Wherever a method is named below, the value is a machine-learned estimate of what it would give, not a calculation or measurement. Some random noise has been added.

Checked the surrogate HSE06 hybrid DFT E_bind (energy released on pairing) for neutral defects for the Cl-Nb pair (ClSb–NbGa) in gallium antimonide-I and got 1.0 eV.
If you need the binding energy of the complex for neutral defects (positive means attraction) for an Y–Zn defect pair (Y_{Ce}–Zn_{i}) in fluorite CeO2, surrogate HSE06 hybrid DFT gives about 1.3 eV.
According to surrogate HSE06 hybrid DFT, the E$_{bind}$ for neutral pair from neutral constituents (energy cost of separating the pair) for the vacancy–Au complex ($\mathrm{Va_{Se}}$–$\mathrm{Au_{Zn}}$) in cubic zinc selenide equals 3.3 eV.
For reference, the surrogate HSE06 hybrid DFT E_bind (neutral defects, energy released on pairing) for Li_i-B_i in α-quartz GeO2 (P3121) is 1.7 eV.
The value we adopt for the surrogate HSE06 hybrid DFT pairing energy for neutral pair from neutral constituents (positive means attraction) of a complex of interstitial Pd and a Se substitutional on C (Pd_{i}–Se_{C}) in 3C-SiC is 0.2 eV.
With the surrogate HSE06 hybrid DFT functional, the complex binding energy for neutral defects (energy released on pairing) for a N-for-O substitution adjacent to a Zn-for-Sr substitution (NO–ZnSr) in tetragonal strontium titanate (I4/mcm) works out to 0.7 eV.
The binding energy Eb for neutral defects (positive if bound) that surrogate HSE06 hybrid DFT assigns to the Sn_Al–H_i complex in AlN is 1.1 eV.
Applied to a pair of adjacent defects in monolayer MoSe2 comprising one Sb atom in place of a host Mo atom and In on the Mo sublattice, surrogate HSE06 hybrid DFT gives the binding energy (neutral pair relative to its separate neutral parts, positive if bound) as 1.5 eV.
Surrogate HSE06 hybrid DFT | a pair made of a missing Ce atom and Mn substituting for Ce in ceria (CeO<sub>2</sub>) (#225) | E<sub>b</sub> (positive = bound) for neutral pair from neutral constituents | 0.7 eV
Turning to Ca on Ti's site next to N on O's site in anatase TiO2 (I41/amd), the surrogate HSE06 hybrid DFT binding energy (positive if they attract) (between neutral defects) amounts to -0.9 eV.
The surrogate HSE06 hybrid DFT value of the binding energy (positive if they attract) (between neutral defects) for a sulfur–nitrogen defect pair (S_Sb–N_Sb) in zinc-blende gallium antimonide (F-43m) is 0.37 eV.
The surrogate HSE06 hybrid DFT value of the binding energy of the complex (positive means attraction) for neutral pair from neutral constituents for S on O's site next to interstitial Ta in rutile TiO2 (P42/mnm) is about 0.35 eV.
For the binding energy (positive if they attract) (between neutral defects) for a Mn substitutional on Si paired with Co in an interstitial position in 4H-SiC (P6_3mc), the surrogate HSE06 hybrid DFT value is 3.2 eV.
Entry for the (O_i + O_F) complex in fluorite calcium fluoride: surrogate HSE06 hybrid DFT binding energy (positive if they attract) (between neutral defects) = 2.33 eV.
